Estimates for ideal, clean interfaces

1. Pnma SrRuO₃(010)/Pnma Sr₂Sn(001): ML-estimated r²SCAN+rVV10 (remark: this method failed a lab check: work of separation) ideal work of separation 2.85 J/m²
2. P4/nmm Ta₂Se(001)/I4/m Nb₅Se₄(110): ML-estimated r²SCAN+rVV10 ideal work of separation 0.61 J/m²
3. Pnma Pt₂Ge₃(001)/Fm-3m Co₂MnSi(111): ML-estimated r²SCAN+rVV10 ideal work of separation 3.47 J/m²
4. Pm-3m ZrRh₃(100)/P-3m1 Er₂O₂Se(0001): ML-estimated r²SCAN+rVV10 (remark: this method failed a lab check: work of separation) ideal work of separation 2.06 J/m²
5. P-3m1 SiTe₂(0001)/P-6m2 WC(11-20): ML-estimated r²SCAN+rVV10 ideal work of separation 1.79 J/m²
6. Fd-3m C(100) on P-3m1 ZrS2(0001): ML-estimated r²SCAN+rVV10 ideal work of separation 1.53 J/m²
7. P4/mmm CuAu(101)/Pna2₁ MgGeN₂(010): ML-estimated r²SCAN+rVV10 (remark: this method failed a lab check: work of separation) ideal work of separation 1.47 J/m²
8. Cmcm SrSn(010)/P-6m2 WN(0001): ML-estimated r²SCAN+rVV10 ideal work of separation 2.66 J/m²
9. C2/m Ti₈Se₃(001)/Pm-3m NbIr₃(110): ML-estimated r²SCAN+rVV10 ideal work of separation 4.84 J/m²
10. P-3m1 SnS₂(0001)/Pnma CaTiO₃(010): ML-estimated r²SCAN+rVV10 ideal work of separation 0.47 J/m²
11. P6₂22 TaGe₂(10-11)/P6/mmm LaZn₅(0001): ML-estimated r²SCAN+rVV10 ideal work of separation 2.52 J/m²
12. Cmcm ScSi(010)/Im-3m Ta(111): ML-estimated r²SCAN+rVV10 ideal work of separation 3.36 J/m²
13. P4/mmm CoPt(001)/Pm-3m KTaO₃(100): ML-estimated r²SCAN+rVV10 (remark: this method failed a lab check: work of separation) ideal work of separation 0.35 J/m²
14. Pm-3m TbZn(110)/Ibam V₆Si₅(010): ML-estimated r²SCAN+rVV10 ideal work of separation 3.08 J/m²
15. I-43d Y₂C₃(100)/P-42₁m BaTe₃(001): ML-estimated r²SCAN+rVV10 (remark: this method failed a lab check: work of separation) ideal work of separation 2.33 J/m²
16. Pbca PdSe2(001) on P63/mmc WSe2(0001): ML-estimated r²SCAN+rVV10 ideal work of separation 0.35 J/m²
17. P2₁3 CoSi(100)/P6/mmm BaAg₅(10-10): ML-estimated r²SCAN+rVV10 ideal work of separation 1.89 J/m²
18. P6₃/mmc RhTe(10-10)/Fddd Ag₂SO₄(011): ML-estimated r²SCAN+rVV10 (remark: this method failed a lab check: work of separation) ideal work of separation 0.69 J/m²
19. Ni(001) bonded to CaMoO₄(112): ML-estimated r²SCAN+rVV10 (remark: this method failed a lab check: a work of adhesion's change between two substrates) ideal work of separation 1.18 J/m²
20. Pm-3m Ti₃AlC(100)/R3m InSe(0001): ML-estimated r²SCAN+rVV10 (remark: this method failed a lab check: work of separation) ideal work of separation 1.67 J/m²
21. Ti(0001) bonded to Nb₂O₅(100): ML-estimated r²SCAN+rVV10 (remark: this method failed a lab check: a work of adhesion's change between two substrates) ideal work of separation 4.3 J/m²
22. Im-3m Nb(110)/I4/mcm Hf₂Si(211): ML-estimated r²SCAN+rVV10 ideal work of separation 4.36 J/m²
23. Fd-3m Ti₂C(111)/F-43m GaN(111)A: ML-estimated r²SCAN+rVV10 (remark: this method failed a lab check: work of separation) ideal work of separation 5.61 J/m²
24. Rh(001) bonded to Si-terminated V₃Si(111): ML-estimated r²SCAN+rVV10 (remark: this method has passed no lab check, and failed one on pairs that react) ideal work of separation 5.69 J/m²